| Formula | Space group | Theory | Hole mass [m0] |
|---|---|---|---|
| triclinic Br2ClO3Sc3 | P1 | ML-r2SCAN+rVV10 | 1.86 |
| trigonal potassium dithionate | P321 | ML-r2SCAN+rVV10 | 5.1 |